Compound; Symmetry; Method; Remark; Predicted VBM–CBM gap [eV]
monoclinic K2PuI4Cl2; C2/m, No. 12; ML-hybrid DFT (HSE06); -; 1.45
rhombohedral GeWO2; R-3m, No. 166; ML-hybrid DFT (HSE06); -; 0.00
trigonal Hf15Te15IrPt2; P31, No. 144; ML-hybrid DFT (HSE06); -; 0.00
Pr2(SeO4)3; R-3c; ML-hybrid DFT (HSE06); 4f levels left out; 6.39
K2Ca5S2; P-3m1; ML-HSEsol; -; 0.00
rhombohedral Bi3In3S8; R-3m, No. 166; ML-hybrid DFT (HSE06); -; 0.00
monoclinic Ba2Cs2ZrSe5; C2/m, No. 12; ML-hybrid DFT (HSE06); -; 1.81
monoclinic Hf2TiO6; P21/c, No. 14; ML-hybrid DFT (HSE06); -; 4.67